Output of a DFT surrogate for possibly hypothetical materials (not simulated directly).

Ga$_{2}$Li$_{2}$GeS$_{6}$ (#43), temperature: 300 K by ML-r²SCAN+rVV10 => lattice thermal diffusivity 0.6 mm²/s
ZnHg$_{2}$MgTe$_{4}$ (#121), temperature: 300 K by ML-r²SCAN+rVV10 => lattice thermal diffusivity 0.8 mm²/s
discandium trisulfide (#62), temperature: 300 K by ML-r2SCAN meta-GGA => lattice thermal diffusivity 2.0 mm²/s
Ba3CoRhO6 (C2/c), at 300 K by ML-r²SCAN+U => lattice thermal diffusivity 0.9 mm²/s
SrMg$_{2}$O$_{3}$ (#164), temperature: 300 K by ML-r2SCAN meta-GGA => lattice thermal diffusivity 2.0 mm²/s
SrAuLaS3 (P21/m), at 300 K by ML-r2SCAN meta-GGA => lattice thermal diffusivity 1.0 mm²/s
Sr$_{3}$Ge$_{6}$O$_{9}$N$_{4}$ (#143), temperature: 300 K by ML-r2SCAN meta-GGA => lattice thermal diffusivity 0.5 mm²/s
Ni$_{4}$Mg$_{5}$La$_{12}$O$_{28}$ (#146), temperature: 300 K by ML-r²SCAN+U => lattice thermal diffusivity 0.7 mm²/s
dipotassium pentaselenide (#63), temperature: 300 K by ML-r²SCAN+rVV10 => lattice thermal diffusivity 0.5 mm²/s
SnGaAsSe (#156), temperature: 300 K by ML-r²SCAN+rVV10 => lattice thermal diffusivity 6 mm²/s
Cd$_{2}$P$_{2}$Ge$_{6}$ (#12), temperature: 300 K by ML-r²SCAN+rVV10 => lattice thermal diffusivity 2.3 mm²/s
RuInCa$_{2}$O$_{6}$ (#7), temperature: 300 K by ML-r2SCAN meta-GGA => lattice thermal diffusivity 1.2 mm²/s